Estimates for ideal, clean interfaces

We ran ML-predicted r2SCAN+rVV10 on Nb₄AlC₃(0001) (P6₃/mmc)/zinc sulfide (110) (F-43m) (remark: this method failed a lab check: work of separation) and found that its work of separation is 2.54 J/m2. When LiPd(0001) (P-6m2)/aluminum fluoride (10-11) (R-3c) is calculated with ML-predicted r2SCAN+rVV10 (remark: this method failed a lab check: work of separation), the work of separation is 1.95 J/m2.